MgGaFe4Cu2Ru4 (space group P-6) by ML-r2SCAN → worst-axis ρ0λ 29.3 ×10⁻¹⁶ Ω m²
Hf4Nb4Ru (space group Fmmm) by ML-r2SCAN → worst-axis ρ0λ 16.2 ×10⁻¹⁶ Ω m²
Sr2Au4Ca3Sn (space group P-4m2) by ML-r2SCAN → worst-axis ρ0λ 40.9 ×10⁻¹⁶ Ω m²
Hf2Ti3Al3 (space group Immm) by ML-r2SCAN → worst-axis ρ0λ 36.6 ×10⁻¹⁶ Ω m²